Estimated by a model fitted to DFT

We ran surrogate r²SCAN+rVV10 on a ScPt3(110) [Pm-3m]/K2Te(110) [Fm-3m] junction (remark: this method failed a lab check: work of separation) and found that its interface separation energy is 1.48 J/m2.
When a PtCoO2(0001) [R-3m]/CuAl(10-1) [C2/m] junction is calculated with surrogate r²SCAN+rVV10, the interface separation energy is 5.53 J/m2.